Formula	Symmetry	System	Functional	Remark	Result
BeZnSi2N4	I-4	Mn on Si's site	ML-r²SCAN with HSE06 band edges	further charges may be stable	trap level E$_t$ − E$_v$ (0/1-) 2.76 eV
Pd(110) on top of K$_2$Se(111)	-	-	ML-r²SCAN+rVV10 with HSE06 band edges	this method failed a lab check	electron Schottky barrier 0.53 eV